1. (101) tetragonal BaMgGe surface in P4/nmm, no. 129: ML-r2SCAN meta-GGA work function φ 2.05 eV
2. (210) cubic Sc₃MoO surface in Pm3̄m, no. 221: ML-r2SCAN meta-GGA work function φ 3.21 eV